| compound | symmetry | method | F_vib including zero-point energy at 100 K [meV/atom] |
|---|---|---|---|
| sodium orthothioborate (Na₃BS₃) | P2₁/m | ML-DFT-r2SCAN | 40.8 |
| YSc(AsO₄)₂ | I-4m2 | ML-DFT-r2SCAN | 73.6 |
| ZrC₂ | C2/c | ML-DFT-r2SCAN | 88.3 |
| BiMnIn₂S₆ | P-1 | ML-r2SCAN+rVV10 | 28.9 |
| La3BiO7 | Cmcm | ML-DFT-r2SCAN | 48.6 |
| Ba₂ZnSbAs | P2₁/m | ML-r2SCAN+rVV10 | 9.7 |
| TmBi2O4Cl | P4/mmm | ML-DFT-r2SCAN | 45.0 |
| PdCu | Pm-3m | ML-DFT-r2SCAN | 23.2 |